Machine-learning estimates, not calculations

Calculations on a La atom occupying an In site beside a Ge atom occupying an In site in zinc-blende InP with ML-HSE06 yield a fixed-charge binding energy for Ge_In(+1) + La_In(0) → Ge_In–La_In(+1) of 0.12 eV.

Calculations on a single C interstitial as a nearest neighbour of S occupying one O site in β-Ga2O3 with ML-HSE06 yield a charge-neutral pair binding energy of 0.08 eV.

With estimated HSE06, we obtain for P(O) diffusing via V(O), q = -1 in Al2O3 (corundum) a diffusion barrier of 4.96 eV.

Calculations on the first-neighbour pair formed by La substituting for Hf and the Cd-on-Hf substitution in monoclinic HfO2 with ML-predicted HSE06 (remark: shallow levels aren't counted) yield a +1/0 level relative to the VBM of 0.26 eV.